Machine-learning estimates, not calculations

With estimated r²SCAN+rVV10, we obtain for an orthorhombic CoB(210)/tetragonal HfO2(001) junction (remark: this method failed a lab check: work of separation) a work of separation of 1.11 J/m².